Estimates, from a fitted model

Datasheet — BiRh₃O₆
ML-estimated formation energy ........ -1.00 eV/atom
Datasheet — EuPt₃
ML-estimated formation energy ........ -0.78 eV/atom
Datasheet — Rb₃Nb₂Fe₄I₃O₂₁
ML-estimated formation energy ........ -1.63 eV/atom
Datasheet — LiPt₅
ML-estimated formation energy ........ -0.13 eV/atom
Datasheet — Hg₀.₃Yb₀.₇SeF₀.₀₆
ML-estimated formation energy ........ -1.70 eV/atom
Datasheet — Li₁₆.₄₂Si₃.₆₈Ge₀.₃₂
ML-estimated formation energy ........ -0.24 eV/atom